Surrogate-model predictions

Ti in P63/mmc, Mn on Ti moving with a neighbouring V_Ti, hcp by ML-estimated r2SCAN -> rate-limiting migration barrier 0.64 eV
Al2O3, Na_Al–V_Al pair, q = -5, corundum by estimated r2SCAN -> diffusion barrier 2.4 eV
AlN in P63mc, Mn atom at an interstitial site with charge +2, wurtzite by surrogate r2SCAN -> energy barrier for diffusion (excluding formation) 1.8 eV
WS2 in P63/mmc, migration of interstitial La, bulk 2H, charge +1 by ML-estimated r2SCAN -> migration barrier 1.58 eV
HfO2, Bi interstitial in the +1 charge state, monoclinic by surrogate HSE06 -> migration barrier 2.16 eV
ZrSiO4 in I41/amd, mobile interstitial As [+3], zircon-type by surrogate HSE06 -> migration barrier 1.32 eV
In2O3 in Ia-3, Ga_In-V_In pair in the -3 charge state, bixbyite by ML-estimated r2SCAN -> long-range migration barrier 2.14 eV
BAs in F-43m, Nb migration by the interstitial mechanism, zinc-blende, charge +2 by estimated r2SCAN -> activation energy for migration 2.8 eV